Estimated by a model fitted to DFT

A Hf atom occupying a Zr lattice site adjacent to an In atom occupying a Zr lattice site (Hf<sub>Zr</sub>–In<sub>Zr</sub>) in monoclinic ZrO<sub>2</sub> was studied in ML-estimated HSE06, where its binding energy (positive if they attract) (Hf_Zr(0) + In_Zr(0) → Hf_Zr–In_Zr(0)) equals -0.02 eV.

Within ML-estimated HSE06, a Mg substitutional adjacent to Na at an interstitial site (Mg<sub>Ge</sub>–Na<sub>i</sub>) in Ge-I is found to have a binding energy (positive if they attract) (Fermi level at the valence band's top) of 0.72 eV.

Within estimated r²SCAN, Ru<sub>i</sub> diffusion in cubic BAs (F-43m, cubic) (zinc-blende, +2 charge state) is found to have a migration barrier of 2.57 eV.

Within surrogate HSE06, a N atom occupying an O lattice site adjacent to an O interstitial (N<sub>O</sub>–O<sub>i</sub>) in β-Ga<sub>2</sub>O<sub>3</sub> (C2/m, monoclinic) is found to have a binding energy (positive if they attract) (Fermi level at mid-gap) of 0.78 eV.

Lu on Mg's site next to P on Mg's site in MgO (Fm-3m) was studied in ML-estimated HSE06 (remark: shallow levels aren't counted), where its transition level above valence band (-1/-2) equals 6.06 eV.

Within surrogate r²SCAN, Ti<sub>i</sub> diffusion in cubic CdTe (F-43m, cubic) (zinc-blende, +2 charge state) is found to have a migration barrier of 1 eV.

Within ML-predicted HSE06, a La atom occupying an Al lattice site adjacent to C at an interstitial site (La<sub>Al</sub>–C<sub>i</sub>) in zinc-blende AlAs is found to have a binding energy (positive if they attract) (between neutral defects) of 0.45 eV.

Within ML-estimated HSE06, a K atom occupying a Ga lattice site adjacent to a Ga vacancy (K<sub>Ga</sub>–V<sub>Ga</sub>) in monoclinic InGaZnO<sub>4</sub> (P2/m, monoclinic) (ordered alloy structure) is found to have a binding energy (positive if they attract) (K_Ga(-2) + v_Ga(0) → K_Ga–v_Ga(-2)) of 1.57 eV.

A Zr atom occupying an In lattice site adjacent to Na at an interstitial site (Zr<sub>In</sub>–Na<sub>i</sub>) in c-In<sub>2</sub>O<sub>3</sub> was studied in ML-HSE06, where its binding energy (positive if they attract) (Zr_In(+1) + Na_i(+1) → Zr_In–Na_i(+2)) equals -0.33 eV.

Within ML-estimated HSE06, Cl on N's site next to Fe on Ga's site in wurtzite GaN (P63mc) is found to have a binding energy (positive if they attract) (Cl_N(+2) + Fe_Ga(-1) → Cl_N–Fe_Ga(+1)) of 1.66 eV.

Cu on Al's site next to Re on La's site in rhombohedral LaAlO3 (R-3c) was studied in ML-HSE06 (remark: shallow levels aren't counted), where its transition level above valence band (+2/+1) equals 1.79 eV.

Within estimated HSE06, a N atom occupying an O lattice site adjacent to a Te atom occupying an O lattice site (N<sub>O</sub>–Te<sub>O</sub>) in rutile (TiO<sub>2</sub>) (remark: shallow levels aren't counted) is found to have a transition level above valence band (+8/+7) of 0.37 eV.

An As substitutional adjacent to Na at an interstitial site (As<sub>Si</sub>–Na<sub>i</sub>) in c-Si was studied in ML-estimated HSE06 (remark: shallow levels aren't counted), where its transition level below conduction band (+2/0) equals 0.27 eV.

A Cu atom occupying a Zr lattice site adjacent to a Fe atom occupying a Hf lattice site (Cu<sub>Zr</sub>–Fe<sub>Hf</sub>) in monoclinic ordered Hf<sub>0.5</sub>Zr<sub>0.5</sub>O<sub>2</sub> (Pc, monoclinic) (ordered alloy structure) was studied in ML-estimated HSE06, where its binding energy (positive if they attract) (Cu_Zr(-3) + Fe_Hf(-2) → Cu_Zr–Fe_Hf(-5)) equals -0.55 eV.

Within ML-estimated HSE06, a Ta atom occupying a W lattice site adjacent to vanadium at an interstitial site in tungstenite (WS<sub>2</sub>) (P6<sub>3</sub>/mmc, hexagonal) is found to have a binding energy (positive if they attract) (between neutral defects) of 1.93 eV.

Within surrogate HSE06, a N atom occupying a S lattice site adjacent to a Se atom occupying a S lattice site (N<sub>S</sub>–Se<sub>S</sub>) in zinc-blende ZnS (remark: shallow levels aren't counted) is found to have a transition level above valence band (0/-1) of 0.56 eV.